These calculated values have been blurred a little, so none is exact.

Note that the approximate HSE06 hybrid DFT pairing energy for E_F at midgap (positive means attraction) for an Al_Si-F_O pair in zircon (ZrSiO4) is about 0.82 eV.
The approximate r2SCAN meta-GGA E(solute at interface) − E(solute in bulk Si0.75Ge0.25) for Al in place of Ge or Si at the interface of Si0.75Ge0.25 on Si(110) (0.6×10¹⁴ per cm²) (remark: the alloy is an ordered stand-in) is about 0.03 eV.
Approximate HSE06 hybrid DFT E_mig within the (0 0 1) plane for Zn interstitial migration in hexagonal silicon carbide (SiC) (P63mc, 4H, q = +2): about 1.44 eV.
Turning to a Ti_Al-H_i pair in alpha-alumina (R-3c), the approximate HSE06 hybrid DFT pairing energy for Ti_Al^-1 + H_i^-1 → (Ti_Al-H_i)^-2 (positive means attraction) amounts to 0.3 eV.
For a system consisting of the aluminum impurity occupying silicon site 3 in plane 2, surrounded by 4 Si, at an amorphous Zr0.50Si0.50 contact on silicon (sample 1), the approximate HSE06+SOC dopant segregation energy referenced to the bulk is about -0.8 eV.
Method: approximate HSE06 hybrid DFT; property: E(solute at interface) − E(solute in bulk In0.25Ga0.75As); structure: a substitutional Cd impurity (Ga or In site) at the In0.25Ga0.75As/GaAs(001) interface (1.56×10¹⁴ atoms/cm²); value: about 0.07 eV.
This section concerns B interstitial migration in cubic gallium antimonide (GaSb) (F-43m, zinc-blende, q = +1), whose 3D migration barrier in approximate r2SCAN meta-GGA is about 1.02 eV.
Approximate HSE06 hybrid DFT | a Sn_Ga-Vac_N pair in wurtzite gallium nitride | pairing energy for neutral pair from neutral constituents (positive means attraction) | 1.59 eV
Approximate r2SCAN (VASP, unrelaxed) dopant segregation energy referenced to the bulk for the phosphorus dopant replacing silicon at film site 5, next to 5 Ti and 3 Si atoms, in sample 1 of an amorphous Ti0.50Si0.50 contact to silicon: -0.72 eV.
The entry for Si on Sc's site next to Si on Sc's site in cubic Sc2O3 (Ia-3) records the approximate HSE06 hybrid DFT pairing energy for E_F at midgap (positive means attraction) as about 0.77 eV.
